Estimates from a network trained on simulations for known or invented materials:

Q: What does ML-r2SCAN+rVV10 on a learned potential's paths give for interstitial copper (Cuᵢ) diffusion in La₃CuSiSe₇ (#173) (ion charge: 2, path: the easiest)?
A: The migration barrier is 0.2 eV.

Q: What does ML-r2SCAN+U give for BiCu2F8 (I4/m)?
A: The formation energy is -2.0 eV/atom.

Task: estimate the ML-r2SCAN+rVV10 result for amorphous silicon-arsenic-selenium (17 at.% Si, 6 at.% As and 77 at.% Se) (remark: a learned potential made the glass).
Answer: density 3.8 g/cm³

Q: What does ML-r2SCAN give for Ca₂Sn₂O₅Se₂ (#12)?
A: The hole mass is 1.1 m_e.

Q: What does ML-r2SCAN give for Ir and Si on each other's sites in Ir3Si (Pm-3m) (charge: 0)?
A: The energy to exchange two nearby atoms is 1.6 eV.

Q: What does ML-r2SCAN give for Ba₃Nb₅O₁₄N (#100) (remark: without LO-TO splitting)?
A: The highest zone-center phonon is 967 cm-1.

Q: What does ML-r2SCAN give for the silver–niobium anti-site defect pair in AgNbTe₂ (#11) (charge: 0)?
A: The energy to exchange two nearby atoms is 2.4 eV.

Task: estimate the ML-r2SCAN+rVV10 with HSE06 band edges result for cubic MgAg(110) deposited on orthorhombic CaB₂O₄(101) (remark: this method failed a lab check).
Answer: electron barrier 2.1 eV